Estimates, from a fitted model

# ML-estimated band gap [eV]; ML-estimated formation enthalpy [eV atom⁻¹]
K2PdBr2.28Cl1.72 1.71 -1.50
Zn0.08Ge0.92 0.71 0.02
barium iron oxide (Ba0.9Fe0.1O) 2.60 -2.72
Al3Mg5ClO9 6.77 -3.18
europium molybdenum oxide (Eu3MoO7) 2.56 -3.06
Mn2.5Zn0.5Se4 1.36 -0.72
Cs0.1K9.9Zn4Ge4S17 3.31 -1.14
cadmium vanadium sodium telluride (CdVNaTe4) 0.77 -0.48
lead silver selenide (Pb0.92Ag0.08Se) 0.34 -0.48
As2SeS2 2.03 -0.18
MnB2NiO6 2.16 -2.14
cesium scandium silver telluride (CsSc2Ag3Te5) 0.83 -0.89
Pr2Te3.6Ge0.4O11 3.83 -2.04
FeKSbSe3 1.06 -0.64
Co6Mn4Yb4Se3O26 2.04 -1.97
NaSnAsSe4 1.69 -0.52
GeSbAgS4 2.04 -0.34
YBi1.98La0.02ClO4 2.45 -2.21
CoK16Si2Sb9 0.84 -0.51
Nb2SeO6 (P-1, No. 2) 2.91 -2.28
Cs2SnI3.73Cl2.27 1.87 -1.31
Eu2Zn0.98Cd0.02Ge2S6O 2.36 -1.46
barium tin bismuth selenide (Ba3SnBi2Se8) 0.87 -1.20
NaLiCuO2 1.84 -1.48
Pb0.4Ca0.3Sr0.3Mo0.95S0.05O4 3.45 -2.28
Cs5IrP4Te12 0.92 -0.57
BiSe7Mo3BrCl36 2.14 -0.65
Sn0.001Pb0.93Se1.069 0.20 -0.48
vanadium tin bismuth oxide (V1.9Sn0.1Bi4O11) 2.34 -1.75
K2BaNb2S7 1.69 -1.45
LiTa0.4N0.6O3 3.92 -1.72
Ba3Sc2S2Cu2O5 3.00 -2.70